A fitted model's guesses (not calculations).

We ran ML-r2SCAN meta-GGA on Sr6PS4 (Cmcm, #63) and found that its energy of formation is -2.04 eV per atom. We ran ML-r2SCAN+rVV10 on MgFe2O6 (P-31m, #162) and found that its energy of formation is -1.62 eV per atom. We ran ML-r2SCAN meta-GGA on Be13Sb (Fm-3c, #226) and found that its predicted band gap is 0.00 eV. When SiO2/HfO2 (amorphous, oxide dipole layer with Y/Gd = 75/25) is calculated with ML-r2SCAN meta-GGA (remark: a learned potential made the glass; this method failed a lab check; the HfO2 is largely crystalline), the threshold shift is -0.410 V. When the Tl(0001)–SrF2(111) interface is calculated with ML-r2SCAN+rVV10 (remark: this method failed a lab check), the work of separation is 0.31 J/m². When TiN(001) on PbWO4(001) (scheelite structure) is calculated with ML-r2SCAN+rVV10 with HSE06 band edges, the electron barrier is 0.64 eV. We ran ML-HSE06 with spin–orbit coupling on the junction between In0.375Ga0.625As0.0625Sb0.9375 and In0.125Al0.875As0.4375Sb0.5625 grown on In0.3125Ga0.6875As(001) (remark: this method failed a lab check) and found that its hole barrier from the first layer into the second is 0.86 eV. We ran ML-r2SCAN+rVV10 on amorphous Si53La32B15 oxide (remark: a learned potential made the glass) and found that its formation energy is -3.20 eV/atom. When Cs4FeReSe2O12 (P1, #1) is calculated with ML-r2SCAN meta-GGA, the hole mass is 24.1 m_e. We ran ML-r2SCAN meta-GGA on a neutral missing tellurium atom (VTe) in Sc2CdTe (P63/mmc, #194) (Te-rich chemical potentials) and found that its defect formation energy is 4.01 eV. When samarium pyrogermanate (P21/m, #11) is calculated with ML-r2SCAN+rVV10, the shear modulus is 48.1 GPa. We ran ML-HSE06 hybrid DFT on MgHgZn2S4 (Pa-3, #205) and found that its predicted band gap is 2.56 eV. When a neutral N vacancy in V12CN3 (C2) (N-rich) is calculated with ML-r2SCAN meta-GGA, the defect formation energy is 3.76 eV. When Sr3Hg2Sb4 (C2/m, #12) is calculated with ML-r2SCAN meta-GGA, the predicted band gap is 0.00 eV. When AgTl3P2Se2 (P-4m2, #115) is calculated with ML-r2SCAN+rVV10, quasi-harmonic to first order, the mean linear thermal expansion at 300 K by r2SCAN is 4.9 10⁻⁶/K. When melt-quenched amorphous SnAsS (atomic ratio Sn:As:S = 20:45:35) is calculated with ML-r2SCAN with HSE06's shift (remark: a learned potential made the glass; this method failed a lab check), the predicted Tauc gap is 0.81 eV. We ran ML-r2SCAN with HSE06's shift on melt-quenched amorphous SnGeSe (atomic ratio Sn:Ge:Se = 30:24:46) (remark: a learned potential made the glass; this method failed a lab check) and found that its predicted Tauc gap is 0.67 eV. When melt-quenched amorphous GeTeS (atomic ratio Ge:Te:S = 28:38:34) is calculated with ML-r2SCAN with HSE06's shift (remark: a learned potential made the glass; this method failed a lab check), the predicted Tauc gap is 0.91 eV. We ran ML-HSE06 with spin–orbit coupling on the junction between Hg0.1875Cd0.8125Se0.875Te0.125 and AlAs1−xSbx (x = 0.75) grown on In0.1875Al0.8125As0.5Sb0.5(001) (remark: this method failed a lab check) and found that its hole barrier from the first layer into the second is -0.66 eV. We ran ML-r2SCAN+rVV10 on melt-quenched amorphous InGeAsTe (atomic ratio In:Ge:As:Te = 6:10:8:76) (remark: a learned potential made the glass) and found that its density is 5.56 g/cm³. When palladium dioxide (R-3m, #166) is calculated with ML-r2SCANh, the electronic permittivity is 7.70. We ran ML-r2SCAN+U on Cu3Si4Ge2O15 (Pmma, #51) and found that its predicted band gap is 2.64 eV. We ran ML-r2SCAN meta-GGA on La4Tm2Zn4Ru3 (P4/m, #83) (remark: without LO-TO splitting) and found that its top optical phonon is 189 cm⁻¹. We ran ML-r2SCAN meta-GGA on the (103) face of CdIn2SiP4 (I-42m, #121) and found that its ionization potential is 5.49 eV. When KVMoO6 (Cc, #9) is calculated with ML-r2SCAN meta-GGA, the mean lattice thermal conductivity with one isotope of each element at 300 K by the Boltzmann equation in r2SCAN is 1.33 W/(m K). We ran ML-r2SCAN meta-GGA on the (12-30) face of Mg3As4 (P63/m, #176) and found that its adsorption energy of NH3 by r2SCAN is -1.09 eV. We ran ML-r2SCAN meta-GGA on La2Zr3Ga6 (P-62m, #189) and found that its plasma frequency is 2.27 eV. We ran ML-DFT (PBEsol) on the (01-12) surface of Hf5Zr2NbN6 (R-3) and found that its work function is 3.10 eV. We ran ML-r2SCAN meta-GGA on Zr2Pd2AlSb (P1, #1) (remark: without LO-TO splitting) and found that its top optical phonon is 293 cm⁻¹. When Ti3AuC (Cmcm) is calculated with ML-r2SCAN meta-GGA, the predicted band gap is 0.00 eV. We ran ML-r2SCAN meta-GGA on VIr3BeB7 (P-3m1, #164) and found that its resistivity at 300 K is 12.8 μΩ cm. When Ba3MgNb2O9(0001) on Ru(0001) is calculated with ML-r2SCAN+rVV10 (remark: this method failed a lab check), the work of separation is 1.22 J/m².